Calculated results with some random noise added

Crystal & Symmetry & Case & Functional & E(+2/+1) − E_VBM [eV] \\
\hline
HfZrO4 & Pc & Si on Hf's site next to W on Hf's site, an ordered alloy & approximate HSE06 & 2.77 \\